Surrogate-model predictions

monoclinic HfO2, Ba on the Hf sublattice in the first coordination shell of I occupying one O site / ML-estimated HSE06 (remark: shallow levels aren't counted) / -1/-3 level relative to the VBM: 5.38 eV
hexagonal La2O3, Sb on the La sublattice adjacent to one Ca atom in place of a host La atom / ML-predicted HSE06 (remark: shallow levels aren't counted) / transition level above valence band (+1/-1): 3.05 eV